HgAt (space group P-3m1)
functional: ML-r2SCAN+rVV10
estimated min. direct gap (incl. SOC): 0.6 eV

KHgSbBr6 (space group P312)
functional: ML-r2SCAN+rVV10
estimated min. direct gap (incl. SOC): 2.5 eV

Mg8ZrScSe12S2 (space group P212121)
functional: ML-HSE06 hybrid DFT
estimated min. direct gap (incl. SOC): 1.2 eV

Re2O5(CrO4)2 (space group Pba2)
functional: ML-r2SCAN+rVV10
estimated min. direct gap (incl. SOC): 2.4 eV

RbTl2GaI4 (space group Pm)
functional: ML-r2SCAN+rVV10
estimated min. direct gap (incl. SOC): 2.0 eV

NbLi3O6 (space group R-3)
functional: ML-HSE06 hybrid DFT
estimated min. direct gap (incl. SOC): 4.6 eV

OsBaIO6 (space group P312)
functional: ML-r2SCAN meta-GGA
estimated min. direct gap (incl. SOC): 0.6 eV

W2MoY5N11 (space group P2_1/m)
functional: ML-GW (G0W0@r2SCAN)
estimated min. direct gap (incl. SOC): 2.8 eV

Ge2S4F (space group P1)
functional: ML-HSE06 hybrid DFT
estimated min. direct gap (incl. SOC): 2.8 eV

ordered Mg0.5Cd2.5PCl3 (space group P-42m)
functional: ML-r2SCAN+rVV10
estimated min. direct gap (incl. SOC): 2.2 eV

Ac2YRb3S6 (space group C2/m)
functional: ML-HSE06 hybrid DFT
estimated min. direct gap (incl. SOC): 3.7 eV

In15ScCa8O32 (space group R-3m)
functional: ML-HSE06 hybrid DFT
estimated min. direct gap (incl. SOC): 3.6 eV